a-Ti-Ta-Al-O (cation ratio Ti:Ta:Al = 54:29:17) by ML-r2SCAN+rVV10 (remark: a learned potential made the glass) → energy of formation ΔE<sub>f</sub> -3.19 eV atom⁻¹
iron-cobalt-tungsten-phosphorus metallic glass (76 at.% Fe, 5 at.% Co, 4 at.% W and 15 at.% P) by ML-r2SCAN meta-GGA (remark: a learned potential made the glass) → energy of formation ΔE<sub>f</sub> -0.03 eV atom⁻¹
amorphous Ge8As8Se47Te37 by ML-r2SCAN+rVV10 (remark: a learned potential made the glass) → energy of formation ΔE<sub>f</sub> 0.02 eV atom⁻¹
amorphous As40Se34Nb26 by ML-r2SCAN+rVV10 (remark: a learned potential made the glass) → energy of formation ΔE<sub>f</sub> -0.38 eV atom⁻¹
a-Bi-Si-O (cation ratio Bi:Si = 69:31) by ML-r2SCAN+rVV10 (remark: a learned potential made the glass) → energy of formation ΔE<sub>f</sub> -1.91 eV atom⁻¹
a-Sn-Al-O (cation ratio Sn:Al = 64:36) by ML-r2SCAN+rVV10 (remark: a learned potential made the glass) → energy of formation ΔE<sub>f</sub> -2.20 eV atom⁻¹
amorphous gallium-arsenic-tellurium-sulfur (28 at.% Ga, 39 at.% As, 17 at.% Te and 16 at.% S) by ML-r2SCAN+rVV10 (remark: a learned potential made the glass) → energy of formation ΔE<sub>f</sub> -0.23 eV atom⁻¹
amorphous silver-antimony-selenium (10 at.% Ag, 48 at.% Sb and 42 at.% Se) by ML-r2SCAN+rVV10 (remark: a learned potential made the glass) → energy of formation ΔE<sub>f</sub> -0.06 eV atom⁻¹
amorphous gallium-germanium-antimony-oxygen (29 at.% Ga, 15 at.% Ge, 7 at.% Sb and 49 at.% O) by ML-r2SCAN+rVV10 (remark: a learned potential made the glass) → energy of formation ΔE<sub>f</sub> -1.49 eV atom⁻¹
amorphous Sn62La19In15Ga4 oxide by ML-r2SCAN+rVV10 (remark: a learned potential made the glass) → energy of formation ΔE<sub>f</sub> -2.12 eV atom⁻¹
a-Ga-Al-Sn-O (cation ratio Ga:Al:Sn = 57:27:16) by ML-r2SCAN+rVV10 (remark: a learned potential made the glass) → energy of formation ΔE<sub>f</sub> -2.26 eV atom⁻¹
a-Al<sub>29.3</sub>Y<sub>7.2</sub>Si<sub>5.9</sub>O<sub>39.1</sub>N<sub>18.4</sub> by ML-r2SCAN+rVV10 (remark: a learned potential made the glass) → energy of formation ΔE<sub>f</sub> -2.64 eV atom⁻¹
amorphous Ta67Zr23Sc10 oxide by ML-r2SCAN+rVV10 (remark: a learned potential made the glass) → energy of formation ΔE<sub>f</sub> -3.23 eV atom⁻¹
amorphous arsenic-antimony-selenium-sulfur (27 at.% As, 7 at.% Sb, 30 at.% Se and 36 at.% S) by ML-r2SCAN+rVV10 (remark: a learned potential made the glass) → energy of formation ΔE<sub>f</sub> -0.05 eV atom⁻¹
amorphous As13Al16Te71 by ML-r2SCAN+rVV10 (remark: a learned potential made the glass) → energy of formation ΔE<sub>f</sub> -0.08 eV atom⁻¹
amorphous Si64Ni22B14 oxide by ML-r2SCAN+rVV10 (remark: a learned potential made the glass) → energy of formation ΔE<sub>f</sub> -2.73 eV atom⁻¹
amorphous germanium-arsenic-selenium (24 at.% Ge, 21 at.% As and 55 at.% Se) by ML-r2SCAN+rVV10 (remark: a learned potential made the glass) → energy of formation ΔE<sub>f</sub> -0.11 eV atom⁻¹
a-Hf-Ti-Al-Nb-O (cation ratio Hf:Ti:Al:Nb = 28:27:25:20) by ML-r2SCAN+rVV10 (remark: a learned potential made the glass) → energy of formation ΔE<sub>f</sub> -3.31 eV atom⁻¹
a-Al-Ba-B-O (cation ratio Al:Ba:B = 53:41:6) by ML-r2SCAN+rVV10 (remark: a learned potential made the glass) → energy of formation ΔE<sub>f</sub> -3.19 eV atom⁻¹
amorphous Ta-doped GeO<sub>2</sub> (20 cation % Ta) by ML-r2SCAN+rVV10 (remark: a learned potential made the glass) → energy of formation ΔE<sub>f</sub> -2.01 eV atom⁻¹
amorphous Si79N21 at 3.190 g/cm³ by ML-r2SCAN+rVV10 (remark: a learned potential made the glass) → energy of formation ΔE<sub>f</sub> -0.09 eV atom⁻¹
a-Si<sub>16.7</sub>Hf<sub>13.2</sub>Y<sub>8.9</sub>O<sub>36.7</sub>N<sub>24.4</sub> by ML-r2SCAN+rVV10 (remark: a learned potential made the glass) → energy of formation ΔE<sub>f</sub> -2.62 eV atom⁻¹
a-Sc-Ta-O (cation ratio Sc:Ta = 56:44) by ML-r2SCAN+rVV10 (remark: a learned potential made the glass) → energy of formation ΔE<sub>f</sub> -3.44 eV atom⁻¹
a-Hf-Sc-O (cation ratio Hf:Sc = 66:34) by ML-r2SCAN+rVV10 (remark: a learned potential made the glass) → energy of formation ΔE<sub>f</sub> -3.77 eV atom⁻¹